Estimated by a model fitted to DFT

copper antimony disulfide (001)/indium arsenide (100) junction
functional: surrogate r2SCAN+rVV10
work of separation: 0.6 J/m²

P4/mmm CuAu(001) on Pm-3m LaB6(111)
functional: surrogate r2SCAN+rVV10
work of separation: 2.4 J/m²

Pnma Ru2Si(001) on P4/mmm CuAu(110)
functional: surrogate r2SCAN+rVV10
work of separation: 3.1 J/m²

tungsten diselenide (0001)/rubidium selenide (111) junction
functional: surrogate r2SCAN+rVV10
work of separation: 0.2 J/m²

antimony(0001) on a hafnium germanate (001) substrate
functional: surrogate r2SCAN+rVV10
remark: this method failed a lab check: a work of adhesion's change between two substrates
work of separation: 0.3 J/m²

Y₂BiO₂(101)/Hf₂Te(001) junction
functional: surrogate r2SCAN+rVV10
work of separation: 1 J/m²

P41212 Ti5Si4(101) on I41/a CaZnF4(101)
functional: surrogate r2SCAN+rVV10
remark: this method failed a lab check: work of separation
work of separation: 1.6 J/m²

P63/m Nb3Te4(10-10) on P63/mmc NiAs(10-10)
functional: surrogate r2SCAN+rVV10
work of separation: 1.2 J/m²

titanium trialuminide (001)/rubidium iodide (100) junction
functional: surrogate r2SCAN+rVV10
remark: this method failed a lab check: work of separation
work of separation: 0.5 J/m²

tantalum hemicarbide (0001)/gallium phosphide (100) junction
functional: surrogate r2SCAN+rVV10
remark: this method failed a lab check: work of separation
work of separation: 3.5 J/m²

NbIr(101)/tungsten diselenide (0001) junction
functional: surrogate r2SCAN+rVV10
remark: this method failed a lab check: work of separation
work of separation: 1.2 J/m²

P-6m2 GaSe(0001) on P21/m HfS3(001)
functional: surrogate r2SCAN+rVV10
work of separation: 0.2 J/m²

R-3 ZnSnF6(01-12) on R-3m Ba3V2O8(0001)
functional: surrogate r2SCAN+rVV10
work of separation: 0.4 J/m²

tetragonal yttrium disilicide (103)/iron palladium (001) junction
functional: surrogate r2SCAN+rVV10
work of separation: 4.2 J/m²

tantalum dioxide (100)/CoGa(110) junction
functional: surrogate r2SCAN+rVV10
work of separation: 1.2 J/m²

Pnma SrSnO3(001) on Fm-3m SrCl2(110)
functional: surrogate r2SCAN+rVV10
work of separation: 0.7 J/m²

R-3 SbI3(0001) on Pmn21 Cu2CdSiS4(010)
functional: surrogate r2SCAN+rVV10
work of separation: 0.2 J/m²

Pm-3n Nb3Au(100) on Pnma Ni2Si(100)
functional: surrogate r2SCAN+rVV10
work of separation: 4.6 J/m²

SrTl(110)/chromium aluminum carbide (101̄0) junction
functional: surrogate r2SCAN+rVV10
work of separation: 1.5 J/m²

sodium chloride (110)/lanthanum ferrite (100) junction
functional: surrogate r2SCAN+rVV10
work of separation: 1 J/m²

P63/mmc Sm(0001) on Fm-3m ThN(111)
functional: surrogate r2SCAN+rVV10
work of separation: 3.1 J/m²

Fm-3m Ir(110) on Pm-3m PrMg(111)
functional: surrogate r2SCAN+rVV10
work of separation: 4.4 J/m²

zirconium(101̄0)/platinum(100) junction
functional: surrogate r2SCAN+rVV10
work of separation: 6.3 J/m²

Cmcm ZrSi2(021) on Fm-3m MgO(100)
functional: surrogate r2SCAN+rVV10
remark: this method failed a lab check: work of separation
work of separation: 0.7 J/m²

copper(100)/calcium telluride (100) junction
functional: surrogate r2SCAN+rVV10
remark: this method failed a lab check: work of separation
work of separation: 1.1 J/m²

Zr₂Ni(101)/tungsten disilicide (001) junction
functional: surrogate r2SCAN+rVV10
work of separation: 4.4 J/m²

pentamolybdenum trisilicide (100)/niobium arsenide (001) junction
functional: surrogate r2SCAN+rVV10
work of separation: 4.8 J/m²

tetragonal yttrium disilicide (001)/Pt₂Si₃(101̄0) junction
functional: surrogate r2SCAN+rVV10
work of separation: 2.1 J/m²

trinickel boride (010)/barium zirconate (100) junction
functional: surrogate r2SCAN+rVV10
remark: this method failed a lab check: work of separation
work of separation: 2.3 J/m²

titanium(101̄1)/platinum manganese (001) junction
functional: surrogate r2SCAN+rVV10
work of separation: 4.8 J/m²

Bi₄Se₃(0001)/RbErO₂(0001) junction
functional: surrogate r2SCAN+rVV10
remark: this method failed a lab check: work of separation
work of separation: 0.3 J/m²

TaNi₃(100)/trinickel silicide (110) junction
functional: surrogate r2SCAN+rVV10
work of separation: 4.5 J/m²